According to ML-r²SCAN+rVV10, Ti0.58W0.25Nb0.12Mg0.05O2.26 glass (remark: a learned potential made the glass) has an energy of formation ΔE_f of -2.9 eV per atom.
According to ML-r²SCAN+rVV10, amorphous Al85P11Ni4 oxide (remark: a learned potential made the glass) has a density ρ of 3.1 g/cm^3.
At the ML-r2SCAN level, Sc3AsTe2 [Immm] shows a predicted E_gap of 0.0 eV.
At the ML-RPBE level, the (210) surface of ZrNbAs [Pnma] shows an E_ads(H) from RPBE of -1.0 eV.
At the ML-r²SCAN+rVV10 level, a (012) slab of Ac1 Cs2 Hf6 La1 N10 [Pca21] shows an E_surf of 1.2 J m⁻².
According to ML-r2SCAN, a neutral O vacancy in Li2BaGeO4 [Pc] (O-rich) has an E_form of 4.3 eV.
According to ML-r²SCAN with HSE06 band edges, Si on In's site in In2SiO5 [Pnma] (remark: further charges may be stable) has a (+1/0) charge transition level above the VBM of 3.8 eV.
According to ML-r2SCAN, crystalline WSrN2 on amorphous HfO2 (remark: a learned potential made the glass) has an unrelaxed work of adhesion of 2.3 J m⁻².
At the ML-HSE06 level, SiTiOx glass (Si:Ti = 85:15) (remark: a learned potential made the glass) shows a predicted electronic gap counting tail states of 5.3 eV.
At the ML-r²SCAN+rVV10 with HSE06 band edges level, a Pt(110) contact to RbDyS2(11-20), fit 2 (remark: this method failed a lab check; 4f levels left out) shows a Φ_Bn of 1.2 eV.
According to ML-HSE06, CaPdCoO6 [P21/m] has an ε_∞ of 9.
At the ML-r²SCAN on a learned potential's paths level, vacancy-mediated Sn self-diffusion in Al1 Fe6 Sn1 [P-6m2] (path: the easiest) shows a migration barrier of 1.1 eV.